rhombohedral NaCa(NO2)3 (R3, #146) | ML-r2SCAN | ion-clamped dielectric constant: 2.4
orthorhombic ZrVO3 (Pna2_1, #33) | ML-r2SCAN | ion-clamped dielectric constant: 6.5
monoclinic LiInCuF6 (P2_1, #4) | ML-r2SCAN | ion-clamped dielectric constant (r²SCAN): 2.5
rhombohedral Ba5BeAgP5 (R3m, #160) | ML-HSE06, on the structure from r2SCAN+rVV10 | optical dielectric constant ε∞ calculated with HSE06: 8
monoclinic YCrO4I (Cc, #9) | ML-HSE06 | ion-clamped dielectric constant: 4.5
triclinic Be2ZnSn3Se3S4 (P-1, #2) | ML-r2SCAN | ion-clamped dielectric constant (r²SCAN): 9
CuIrPb3S4O10 (P21/c) | ML-r2SCAN | ion-clamped dielectric constant: 4.8
monoclinic CaZrTi2O7 (C2, #5) | ML-HSE06 | ion-clamped dielectric constant: 3.7
monoclinic Ga2InP3 (C2, #5) | ML-HSEsol | ion-clamped dielectric constant: 9
monoclinic K3SrTiF9 (Pc, #7) | ML-HSE06 | ion-clamped dielectric constant: 2.0
CaMo3O7 (R-3m) | ML-HSE06 | ion-clamped dielectric constant: 5.3
tetragonal NdBi2O4Br (P4/mmm, #123) | ML-HSE06 | ion-clamped dielectric constant: 5.2
trigonal ZnSi2Ag4TeO6 (P3_1, #144) | ML-HSE06 | ion-clamped dielectric constant: 4.5
monoclinic AgTiO(AsO4) (C2/c, #15) | ML-r2SCAN | ion-clamped dielectric constant (r²SCAN): 4.8
monoclinic Rb2PbIn2O6 (C2/m, #12) | ML-HSE06 | ion-clamped dielectric constant: 3.5
tetragonal In4SiSe4 (I-4, #82) | ML-HSEsol | ion-clamped dielectric constant: 9
monoclinic CaZnSnN2 (P2_1/m, #11) | ML-r2SCAN | ion-clamped dielectric constant (r²SCAN): 7.9
La3Ge6N11 (P4bm) | ML-r2SCAN | ion-clamped dielectric constant (r²SCAN): 5.6
trigonal Pb3Ga3Ge2SbO14 (P321, #150) | ML-HSE06 | ion-clamped dielectric constant: 3.9
triclinic TlHf9TaO21 (P-1, #2) | ML-HSE06, on the structure from r2SCAN+U | optical dielectric constant ε∞ calculated with HSE06: 4.1
LiAsSiS3 (Cc) | ML-r2SCAN | ion-clamped dielectric constant (r²SCAN): 5.8
triclinic C4H16B5NO11 (P1, #1) | ML-HSE06 | ion-clamped dielectric constant: 2.3
tetragonal Cu2ZnGeS4 (I-4, #82) | ML-r2SCAN | ion-clamped dielectric constant (r²SCAN): 8
tetragonal Ba2LaAgTh4O12 (I4/mmm, #139) | ML-HSE06 | ion-clamped dielectric constant: 4.1